Estimates for ideal, clean interfaces

{"compound": "tetragonal Na4OI2 (001) covered by monoclinic Ag2SiS3 (001)", "method": "ML-estimated r2SCAN+rVV10", "work of separation [J/m²]": 0.41}
{"compound": "cubic SrCl2 (111) covered by cubic V (110)", "method": "ML-estimated r2SCAN+rVV10", "remark": "this method failed a lab check: work of separation", "work of separation [J/m²]": 0.74}
{"compound": "cubic AlP (100) covered by hexagonal NbAu2 (11-20)", "method": "ML-estimated r2SCAN+rVV10", "remark": "this method failed a lab check: work of separation", "work of separation [J/m²]": 2.65}
{"compound": "tetragonal Ga2AsP (100) [zincblende (110)] covered by tetragonal CuGaS2 (101)", "method": "ML-estimated r2SCAN+rVV10", "work of separation [J/m²]": 0.77}
{"compound": "tetragonal CuPN2 (101) covered by cubic ThGe (100)", "method": "ML-estimated r2SCAN+rVV10", "remark": "this method failed a lab check: work of separation", "work of separation [J/m²]": 2.85}
{"compound": "CuPd (110)/CaWO4 (112) (scheelite structure) stack", "method": "ML-estimated r2SCAN+rVV10", "remark": "this method failed a lab check: a work of adhesion's change between two substrates", "work of separation [J/m²]": 0.79}
{"compound": "Pm-3n Nb3Ge(110) on R-3m PdCoO2(01-12)", "method": "ML-estimated r2SCAN+rVV10", "work of separation [J/m²]": 3.45}
{"compound": "hexagonal MoSe2 (0001) covered by cubic ScPd3 (111)", "method": "ML-estimated r2SCAN+rVV10", "remark": "this method failed a lab check: work of separation", "work of separation [J/m²]": 1.35}
{"compound": "hexagonal Nb3S4 (10-10) covered by trigonal SiTe2 (0001)", "method": "ML-estimated r2SCAN+rVV10", "work of separation [J/m²]": 1.46}
{"compound": "tetragonal Nb3B2 (110) covered by hexagonal La (0001)", "method": "ML-estimated r2SCAN+rVV10", "work of separation [J/m²]": 3.25}
{"compound": "orthorhombic Cu3Sn (021) covered by cubic TiRu (110)", "method": "ML-estimated r2SCAN+rVV10", "work of separation [J/m²]": 3.25}
{"compound": "orthorhombic BaPd (111) covered by hexagonal Co (10-11)", "method": "ML-estimated r2SCAN+rVV10", "work of separation [J/m²]": 2.05}
{"compound": "tetragonal CdZnTe2 (112) [zincblende (110)] covered by rhombohedral Sr2NI (10-14)", "method": "ML-estimated r2SCAN+rVV10", "work of separation [J/m²]": 0.63}
{"compound": "orthorhombic AlGaN2 (010) [wurtzite (10-10)] covered by tetragonal PrOI (001)", "method": "ML-estimated r2SCAN+rVV10", "work of separation [J/m²]": 0.29}
{"compound": "P63/mmc Pt2B(0001) on P42/mnm TaO2(100)", "method": "ML-estimated r2SCAN+rVV10", "work of separation [J/m²]": 1.54}
{"compound": "hexagonal Ho (10-10) covered by orthorhombic NiGe (101)", "method": "ML-estimated r2SCAN+rVV10", "work of separation [J/m²]": 3.33}
{"compound": "I4/mmm WSi2(101) on Pm-3m Ti3InN(100)", "method": "ML-estimated r2SCAN+rVV10", "work of separation [J/m²]": 3.4}
{"compound": "trigonal PtS2 (0001) covered by rhombohedral MgPSe3 (0001)", "method": "ML-estimated r2SCAN+rVV10", "work of separation [J/m²]": 0.3}
{"compound": "hexagonal Zr (0001) covered by cubic SrMg (111)", "method": "ML-estimated r2SCAN+rVV10", "work of separation [J/m²]": 1.97}
{"compound": "Fd-3m ZrMo2(100) on Pm-3m ThRh3(100)", "method": "ML-estimated r2SCAN+rVV10", "work of separation [J/m²]": 5.6}
{"compound": "cubic Rh2P (111) covered by hexagonal Ti2GaC (0001)", "method": "ML-estimated r2SCAN+rVV10", "work of separation [J/m²]": 4.44}
{"compound": "Cmcm HfGe2(010) on Pm-3m SrTiO3(100)", "method": "ML-estimated r2SCAN+rVV10", "remark": "this method failed a lab check: work of separation", "work of separation [J/m²]": 2.44}
{"compound": "tetragonal MgF2 (100) covered by cubic Rh (111)", "method": "ML-estimated r2SCAN+rVV10", "remark": "this method failed a lab check: work of separation", "work of separation [J/m²]": 0.4}
{"compound": "hexagonal NbSe2 (0001) covered by cubic Nb3Te (111)", "method": "ML-estimated r2SCAN+rVV10", "work of separation [J/m²]": 2.1}